Estimated by a model fitted to DFT

zinc-blende SiGe, P_Si substitutional defect adjacent to the H_Ge substitutional defect, an ordered alloy
functional: ML-HSE06
binding energy (positive if they attract) (H_Ge(-1) + P_Si(+1) + e⁻ → H_Ge–P_Si(-1)): 0.78 eV